# Approximate values from a learned model for materials that may not exist

formula & theory & remark & result \\
\hline
1L MoS$_2$–a-Sc$_{0.7}$Hf$_{0.3}$O$_{1.65}$ interface & ML-r2SCAN with hybrid band edges & a learned potential made the glass; this method failed a lab check & conduction-edge offset (Sc$_{0.7}$Hf$_{0.3}$O$_{1.65}$ relative to MoS$_2$) 2.7 eV \\
4H-SiC–a-Mg$_{0.7}$La$_{0.3}$O$_{0.84}$N$_{0.21}$ interface & ML-r2SCAN with hybrid band edges & a learned potential made the glass; this method failed a lab check & conduction-edge offset (Mg$_{0.7}$La$_{0.3}$O$_{0.84}$N$_{0.21}$ relative to 4H-SiC) -0.4 eV \\
InGaSb$_2$–a-HfTiO$_4$ interface & ML-r2SCAN with hybrid band edges & a learned potential made the glass; this method failed a lab check & conduction-edge offset (HfTiO$_4$ relative to InGaSb$_2$) 1.9 eV \\
GaN–a-Ta$_{0.9}$In$_{0.1}$O$_{2.4}$ interface & ML-r2SCAN with hybrid band edges & a learned potential made the glass; this method failed a lab check & conduction-edge offset (Ta$_{0.9}$In$_{0.1}$O$_{2.4}$ relative to GaN) 1.1 eV \\
Si–a-Er$_{0.7}$Sn$_{0.3}$O$_{1.35}$ interface & ML-r2SCAN with hybrid band edges & a learned potential made the glass; this method failed a lab check; 4f levels left out & conduction-edge offset (Er$_{0.7}$Sn$_{0.3}$O$_{1.35}$ relative to Si) 0.6 eV \\
amorphous Sc0.9Ca0.1O1.24N0.14 on GaN & ML-r2SCAN with hybrid band edges & a learned potential made the glass; this method failed a lab check & conduction-edge offset (Sc$_{0.9}$Ca$_{0.1}$O$_{1.24}$N$_{0.14}$ relative to GaN) 1.6 eV \\
Ge$_7$Sn–a-P$_{0.5}$Zr$_{0.5}$O$_{1.37}$N$_{0.59}$ interface & ML-r2SCAN with hybrid band edges & a learned potential made the glass; this method failed a lab check & conduction-edge offset (P$_{0.5}$Zr$_{0.5}$O$_{1.37}$N$_{0.59}$ relative to Ge$_7$Sn) 2.8 eV \\
Si–a-Sr$_{0.6}$Si$_{0.4}$O$_{1.4}$ interface & ML-r2SCAN with hybrid band edges & a learned potential made the glass; this method failed a lab check & conduction-edge offset (Sr$_{0.6}$Si$_{0.4}$O$_{1.4}$ relative to Si) 1.8 eV \\
GaSb–a-Nb$_{0.9}$Nd$_{0.1}$O$_{2.4}$ interface & ML-r2SCAN with hybrid band edges & a learned potential made the glass; this method failed a lab check; 4f levels left out & conduction-edge offset (Nb$_{0.9}$Nd$_{0.1}$O$_{2.4}$ relative to GaSb) 0.8 eV \\
4H-SiC–a-Sr$_{0.5}$Sc$_{0.5}$O$_{1.5}$Lu$_{0.17}$ interface & ML-r2SCAN with hybrid band edges & a learned potential made the glass; this method failed a lab check & conduction-edge offset (Sr$_{0.5}$Sc$_{0.5}$O$_{1.5}$Lu$_{0.17}$ relative to 4H-SiC) 0.1 eV \\
amorphous ZnZrO3 on GaN & ML-r2SCAN with hybrid band edges & a learned potential made the glass; this method failed a lab check & conduction-edge offset (ZnZrO$_3$ relative to GaN) 1.0 eV \\
4H-SiC–a-Zr$_{0.6}$N$_{0.4}$O$_{2.2}$ interface & ML-r2SCAN with hybrid band edges & a learned potential made the glass; this method failed a lab check & conduction-edge offset (Zr$_{0.6}$N$_{0.4}$O$_{2.2}$ relative to 4H-SiC) 0.4 eV \\
amorphous Al2Sr2O5 on InGaAs2 & ML-r2SCAN with hybrid band edges & a learned potential made the glass; this method failed a lab check & conduction-edge offset (Al$_2$Sr$_2$O$_5$ relative to InGaAs$_2$) 2.7 eV \\
4H-SiC–a-Ta$_{0.9}$P$_{0.1}$O$_{2.4}$ interface & ML-r2SCAN with hybrid band edges & a learned potential made the glass; this method failed a lab check & conduction-edge offset (Ta$_{0.9}$P$_{0.1}$O$_{2.4}$ relative to 4H-SiC) 0.5 eV \\
GaN–a-La$_{0.6}$Dy$_{0.4}$O$_{1.29}$N$_{0.14}$ interface & ML-r2SCAN with hybrid band edges & a learned potential made the glass; this method failed a lab check; 4f levels left out & conduction-edge offset (La$_{0.6}$Dy$_{0.4}$O$_{1.29}$N$_{0.14}$ relative to GaN) 1.3 eV \\
amorphous Be0.8Ti0.2O1.03N0.11 on GaN & ML-r2SCAN with hybrid band edges & a learned potential made the glass; this method failed a lab check & conduction-edge offset (Be$_{0.8}$Ti$_{0.2}$O$_{1.03}$N$_{0.11}$ relative to GaN) 1.4 eV \\
Si–a-Ge$_{0.6}$Sn$_{0.4}$O$_2$ interface & ML-r2SCAN with hybrid band edges & a learned potential made the glass; this method failed a lab check & conduction-edge offset (Ge$_{0.6}$Sn$_{0.4}$O$_2$ relative to Si) -0.6 eV \\
Si–a-Hf$_2$Tb$_2$O$_7$ interface & ML-r2SCAN with hybrid band edges & a learned potential made the glass; this method failed a lab check; 4f levels left out & conduction-edge offset (Hf$_2$Tb$_2$O$_7$ relative to Si) 1.6 eV \\
amorphous Y0.8Ga0.2O1.5 on monolayer WS2 & ML-r2SCAN with hybrid band edges & a learned potential made the glass; this method failed a lab check & conduction-edge offset (Y$_{0.8}$Ga$_{0.2}$O$_{1.5}$ relative to WS$_2$) 2.8 eV \\
4H-SiC–a-Si$_{0.7}$Al$_{0.3}$O$_{1.85}$ interface & ML-r2SCAN with hybrid band edges & a learned potential made the glass; this method failed a lab check & conduction-edge offset (Si$_{0.7}$Al$_{0.3}$O$_{1.85}$ relative to 4H-SiC) 2.4 eV \\
4H-SiC–a-Zn$_{0.5}$Y$_{0.5}$O$_{1.07}$N$_{0.12}$ interface & ML-r2SCAN with hybrid band edges & a learned potential made the glass; this method failed a lab check & conduction-edge offset (Zn$_{0.5}$Y$_{0.5}$O$_{1.07}$N$_{0.12}$ relative to 4H-SiC) -0.9 eV \\
amorphous Tm0.9Zr0.1O1.55 on GaN & ML-r2SCAN with hybrid band edges & a learned potential made the glass; this method failed a lab check; 4f levels left out & conduction-edge offset (Tm$_{0.9}$Zr$_{0.1}$O$_{1.55}$ relative to GaN) 1.4 eV \\
GaN–a-Al$_{0.8}$Y$_{0.2}$O$_{1.29}$N$_{0.14}$ interface & ML-r2SCAN with hybrid band edges & a learned potential made the glass; this method failed a lab check & conduction-edge offset (Al$_{0.8}$Y$_{0.2}$O$_{1.29}$N$_{0.14}$ relative to GaN) 2.1 eV \\
amorphous Pr0.6Ti0.4O1.7 on 4H-SiC & ML-r2SCAN with hybrid band edges & a learned potential made the glass; this method failed a lab check; 4f levels left out & conduction-edge offset (Pr$_{0.6}$Ti$_{0.4}$O$_{1.7}$ relative to 4H-SiC) 0.0 eV \\